Estimated by a model fitted to DFT

4H-CSi, Ge-on-Si substitution complexed with a Pd-on-C substitution
functional: ML-HSE06
binding energy (positive if they attract) (Ge_Si(0) + Pd_C(+1) → Ge_Si–Pd_C(+1)): 0.15 eV

o-HfO2 in Pca2_1, Br-on-O substitution complexed with Na at an interstitial site
functional: estimated HSE06
binding energy (positive if they attract) (Br_O(+3) + Na_i(+1) → Br_O–Na_i(+4)): -0.28 eV